Predictions of a model fitted to DFT.

Calculations on Zn2TaVRh4 (P4/mmm, No. 123) with ML-r²SCAN yield an interband contribution to ε2 at 0.5 eV of 55.